Estimated by a model fitted to DFT

m-HfO2, Zr_Hf substitutional defect next to one As atom in place of a host O atom
functional: ML-predicted HSE06
binding energy with the Fermi level at the host's own trapped hole's level: 0.06 eV

α-Al2O3, P in place of one O atom beside Ge on the Al site
functional: estimated HSE06
association energy for Ge_Al(+1) + P_O(+5) → Ge_Al–P_O(+6): -1.7 eV